Properties predicted by machine learning for real and hypothetical materials (not calculations):

ML-r²SCAN+rVV10 run on monolayer BiOCl on ZrTe2 finished: rigid work of separation = 0.2 J/m2